A fitted model's guesses for materials that may not exist.

When a neutral N vacancy in SrZrN2 (P4/nmm) (N-rich) is calculated with ML-r²SCAN, the formation energy is 3.5 eV.

When a neutral vacancy on the Ni sublattice (V$_{\mathrm{Ni}}$) in MnCo$_{4}$Ni$_{8}$ (I4/m) (in the nickel-rich limit) is calculated with ML-r²SCAN, the formation energy is 1.7 eV.

When a neutral vacancy on the Ge sublattice (V$_{\mathrm{Ge}}$) in Mg$_{2}$Ge$_{3}$O$_{8}$ (C2/m) (in the germanium-rich limit) is calculated with ML-r²SCAN, the formation energy is 10.4 eV.

When a neutral vacancy on the Mo sublattice (V$_{\mathrm{Mo}}$) in Nb$_{4}$MoRu$_{3}$ (Pmmm) (in the molybdenum-rich limit) is calculated with ML-r²SCAN, the formation energy is 2.2 eV.

We ran ML-HSE06+D3 on a neutral vacancy on the S sublattice (V$_{\mathrm{S}}$) in Ba$_{4}$Sn$_{3}$Ge$_{3}$Se$_{8}$S$_{8}$ (R3m) (in the sulfur-rich limit) and found that its formation energy is 1.3 eV.

When a neutral vacancy on the Zn sublattice (V$_{\mathrm{Zn}}$) in Sc$_{2}$Zn (Pnma) (in the zinc-rich limit) is calculated with ML-r²SCAN, the formation energy is 2.2 eV.

We ran ML-r²SCAN+rVV10 on a neutral vacancy on the Au sublattice (V$_{\mathrm{Au}}$) in GaTe$_{3}$Au$_{6}$Se$_{4}$ (P$\bar{6}$m2) (in the gold-rich limit) and found that its formation energy is 0.5 eV.

When a neutral vacancy on the S sublattice (V$_{\mathrm{S}}$) in Ba$_{4}$Sr$_{12}$YSbS$_{16}$ (P$\bar{1}$) (in the sulfur-rich limit) is calculated with ML-r²SCAN+rVV10, the formation energy is 5.3 eV.

When a neutral vacancy on the O sublattice (V$_{\mathrm{O}}$) in In$_{17}$RuMo$_{2}$SbO$_{36}$ (P1) (in the oxygen-rich limit) is calculated with ML-r²SCAN, the formation energy is 2.7 eV.

When a neutral Ca vacancy in Ca5Co3 (P63/mcm) (Ca-rich) is calculated with ML-r²SCAN, the formation energy is 1.0 eV.

When a neutral vacancy on the O sublattice (V$_{\mathrm{O}}$) in Rb$_{2}$TeO$_{4}$ (Ama2) (in the oxygen-rich limit) is calculated with ML-r²SCAN, the formation energy is 1.5 eV.

When a neutral vacancy on the N sublattice (V$_{\mathrm{N}}$) in Ti$_{2}$Ga$_{2}$N (P2$_{1}$/m) (in the nitrogen-rich limit) is calculated with ML-r²SCAN, the formation energy is 3.8 eV.

When a neutral vacancy on the Sb sublattice (V$_{\mathrm{Sb}}$) in BiSb$_{7}$Te$_{12}$ (C2/m) (in the antimony-rich limit) is calculated with ML-r²SCAN+rVV10, the formation energy is 0.7 eV.

When a neutral vacancy on the Mo sublattice (V$_{\mathrm{Mo}}$) in CdMo(CaO$_{3}$)$_{2}$ (R$\bar{3}$) (in the molybdenum-rich limit) is calculated with ML-r²SCAN, the formation energy is 14.4 eV.

When a neutral vacancy on the Te sublattice (V$_{\mathrm{Te}}$) in MgCdCu$_{2}$Te$_{4}$ (I$\bar{4}$) (in the tellurium-rich limit) is calculated with ML-r²SCAN+rVV10, the formation energy is 1.6 eV.

When a neutral Sb vacancy in GaSb3(PO4)6 (R3) (Sb-rich) is calculated with ML-r²SCAN, the formation energy is 12.3 eV.